Estimates from a network trained on simulations.

an ML model of the study of adsorption in HSE06 (starting from r2SCAN's structures) run on Ti2VN3 (P63/mmc), (10-14) surface finished: HSE06-calculated chlorine adsorption energy ΔE_Cl = -2.2 eV
ML-r2SCAN run on Y₈Ge₅Sb (I4̄), (100) slab finished: ΔE_Cl* (r2SCAN) = -3.4 eV
ML-r2SCAN run on AlZn₁₁Y (C2/m), (001) slab finished: ΔE_O* (r2SCAN) = -1.1 eV
an ML model of the study of adsorption in HSE06 (starting from r2SCAN's structures) run on InZr₂Cl (P6₃/mmc), (0001) slab finished: HSE06-calculated hydrogen adsorption energy ΔE_H = -1.0 eV
ML-r2SCAN run on Rh₇IrZnMg₇Y₂ (Cmcm), (130) slab finished: ΔE_F* (r2SCAN) = -2.1 eV
an ML model of the study of adsorption in HSE06+D4 (starting from r2SCAN's structures) run on Ni2FeAl (Fm-3m), (110) surface finished: adsorption energy E_ads of CO calculated using HSE06 with the D4 dispersion correction = -1.9 eV
ML-RPBE run on Pt₂IrAl₃Ni (Pnma), (100) slab finished: RPBE adsorption energy of Cl = -1.0 eV
ML-RPBE run on La3Se4 (I-43d), (211) surface finished: RPBE adsorption energy of H = -0.6 eV
ML-RPBE run on VAcO₄ (P2₁/c), (301̄) slab finished: E_ads of H₂O (RPBE) = -0.7 eV
an ML model of the study of adsorption in HSE06+D4 (starting from r2SCAN's structures) run on molybdenum monocarbide (P6̄m2), (0001) slab finished: E_ads(S) from HSE06+D4 = -3.2 eV
ML-RPBE run on Ni₅TbP₂ (Immm), (103) slab finished: E_ads of HCOO (RPBE) = -1.9 eV
ML-r2SCAN run on Ag₃LiK₃Se (Cmcm), (001) slab finished: ΔE_H* (r2SCAN) = -0.1 eV
an ML model of the study of adsorption in HSE06+D4 (starting from r2SCAN's structures) run on Ag2Au6Ge (Cmmm), (021) surface finished: E_ads(S) from HSE06+D4 = -0.5 eV
ML-r2SCAN run on Pt₅Pd₅La₄₈ (I4̄3m), (100) slab finished: ΔE_H* (r2SCAN) = -1.0 eV
ML-RPBE run on Y₈AsTe₃S₃ (R3̄m), (101̄4) slab finished: RPBE adsorption energy of O = -2.5 eV
ML-RPBE run on NbAl (P4/mmm), (101) surface finished: RPBE adsorption energy of H = -0.7 eV
ML-RPBE run on Pt₄NaSi₄ (I422), (100) slab finished: E_ads of CH₃ (RPBE) = 0.2 eV
ML-RPBE run on La6AlSb2 (P-62m), (10-10) surface finished: RPBE adsorption energy of Cl = -3.1 eV
an ML model of the study of adsorption in HSE06 (starting from r2SCAN+rVV10's structures) run on Al6In2Rh3Au (Fm-3m), (111) surface finished: HSE06-calculated oxygen adsorption energy ΔE_O = -1.1 eV
ML-r2SCAN run on Zn₃Zr₄Hf (P4/mmm), (001) slab finished: ΔE_C* (r2SCAN) = -0.2 eV
ML-RPBE run on TlHf₃ (Pm3̄m), (100) slab finished: RPBE adsorption energy of S = -3.5 eV
ML-RPBE run on NbYGe (I4/mmm), (001) slab finished: RPBE adsorption energy of H = -0.2 eV
ML-RPBE run on Pd8Au7Ge3 (Cmmm), (151) surface finished: E_ads of CO (RPBE) = -0.9 eV
ML-RPBE run on La₇S₁₀ (I4̄), (110) slab finished: RPBE adsorption energy of H = -0.5 eV
ML-r2SCAN run on Cu3Se8 (R-3), (14-50) surface finished: ΔE_F* (r2SCAN) = 0.6 eV
an ML model of the study of adsorption in HSE06+D4 (starting from r2SCAN's structures) run on NbBa₂OS₃ (Immm), (110) slab finished: adsorption energy E_ads of CO calculated using HSE06 with the D4 dispersion correction = -0.9 eV
ML-r2SCAN run on Al₄LaSi₃ (P3̄), (101̄1) slab finished: r²SCAN adsorption energy of CO = -0.8 eV
ML-RPBE run on Sn₃Pt₉PdCo₂Ca (P4/mmm), (113) slab finished: RPBE adsorption energy of H = -0.6 eV
ML-r2SCAN run on Al₃CoPa₂ (P6₃/mmc), (101̄3) slab finished: ΔE_S* (r2SCAN) = -3.1 eV
ML-RPBE run on ScPt7 (Fm-3m), (111) surface finished: RPBE adsorption energy of H = -0.4 eV
ML-r2SCAN run on ScInZn₂O₅ (P6₃/mmc), (101̄0) slab finished: ΔE_C* (r2SCAN) = 4.6 eV
ML-r2SCAN run on NbTaN2 (R-3m), (10-14) surface finished: r²SCAN adsorption energy of CH₃ = 0.2 eV